Estimated by a model fitted to DFT

| Formula | Space group | Case | Theory | Remark | Result |
|---|---|---|---|---|---|
| 4H-SiC | P63mc | vanadium (V, which isn't a vacancy) on C's site next to interstitial Cr | ML-predicted DFT-HSE06 | - | complex binding energy (positive means attraction) for vanadium_C⁺¹ + Crᵢ⁺² -> (vanadium_C-Crᵢ)⁺³ -0.09 eV |
| α-Al2O3 | - | Ba on Al's site next to interstitial N | estimated HSE06 | - | binding energy (Fermi level at the valence band's top) -0.08 eV |
| monoclinic HfO2 | - | Lu at a Hf site beside Fe at a Hf site | ML-estimated HSE06 | shallow levels aren't counted | ε(0/-1) − E_V 0.97 eV |
| diamond cubic Si | - | S substituting for Si as a nearest neighbour of Ti occupying one Si site | surrogate HSE06 | - | fixed-charge binding energy for S_Si(+2) + Ti_Si(0) → S_Si–Ti_Si(+2) 0.68 eV |